LiBa₄SbTe₃ (P3m1, no. 156) by ML-HSE06 → predicted energy gap 1.59 eV
Au₃Sn₂Ge (Cmc2₁, no. 36), interstitial Au diffusion, path: the easiest by ML-r2SCAN on a learned potential's paths → migration energy 0.29 eV